Machine-learning estimates.

Calculations on Mg2AgB3 [R-3m] with ML-r2SCAN meta-GGA yield a ΔE_f of -0.10 eV atom⁻¹.
Calculations on Ru3Re on amorphous SiO2 with ML-r2SCAN meta-GGA (remark: a learned potential made the glass; this method failed a lab check) yield an eWF of 4.32 eV.